Surrogate-model predictions

Formula & Symmetry & Case & Method & Charge-conserving binding energy for Sn_Hf(-2) + Hf_i(+2) → Sn_Hf–Hf_i(0) [eV] \\
\hline
monoclinic HfO2 & P21/c & Sn_Hf substitutional defect in the first coordination shell of the Hf_i defect & ML-estimated HSE06 & 2.23 \\